Estimates for ideal, clean interfaces

With surrogate r2SCAN+rVV10, we obtain for B1 CdO(100)/cubic GeTe(100) a separation work of 0.9 J m-2. Calculations on rhombohedral Ba2PCl(01-12)/trigonal SiO2(10-10) with surrogate r2SCAN+rVV10 yield a separation work of 1.23 J m-2. Calculations on rhombohedral Th3N4(01-15)/hexagonal CaIn2P2(0001) with surrogate r2SCAN+rVV10 yield a separation work of 1.45 J m-2. Calculations on cubic SrCl2(111)/ε-GaSe(0001) with surrogate r2SCAN+rVV10 yield a separation work of 0.18 J m-2. With surrogate r2SCAN+rVV10, we obtain for tetragonal MoSi2(001)/B1 NdS(100) a separation work of 1.72 J m-2. With surrogate r2SCAN+rVV10, we obtain for cubic RbH(110)/tetragonal CuGaS2(110) a separation work of 0.61 J m-2. Calculations on P-3m1 Sb2Te(0001) on Fm-3m VH2(110) with surrogate r2SCAN+rVV10 yield a separation work of 0.87 J m-2. Calculations on the interface between Cu3Au(111) and Na2O(111) (antifluorite structure) with surrogate r2SCAN+rVV10 (remark: this method failed a lab check: a work of adhesion's change between two substrates) yield an ideal work of separation (W_sep) of 0.61 J m-2. With surrogate r2SCAN+rVV10, we obtain for orthorhombic Ti3B4(001)/trigonal IrGe4(10-11) a separation work of 2.99 J m-2. Calculations on tetragonal TiAlN2(001) [rock salt (100)]/orthorhombic CoGe2(110) with surrogate r2SCAN+rVV10 yield a separation work of 2.93 J m-2. With surrogate r2SCAN+rVV10, we obtain for Ba(110) on ZnAl2O4(001) (spinel structure) (remark: this method failed a lab check: a work of adhesion's change between two substrates) an ideal work of separation (W_sep) of 1.46 J m-2. Calculations on cubic TaC(100)/cubic LaNi2(110) with surrogate r2SCAN+rVV10 yield a separation work of 2.63 J m-2. With surrogate r2SCAN+rVV10, we obtain for cubic Mo3Ge(100)/cubic BaNbO3(111) a separation work of 3.12 J m-2. Calculations on the interface between CoAl(110) and LiGaO2(010) (β-NaFeO2 structure) with surrogate r2SCAN+rVV10 (remark: this method failed a lab check: a work of adhesion's change between two substrates) yield an ideal work of separation (W_sep) of 1.75 J m-2. Calculations on CsCl-type TiRe(100)/hexagonal Mo2GaC(0001) with surrogate r2SCAN+rVV10 yield a separation work of 5.93 J m-2. With surrogate r2SCAN+rVV10, we obtain for cubic LuMg(100)/hexagonal V2AlC(10-10) a separation work of 2.45 J m-2.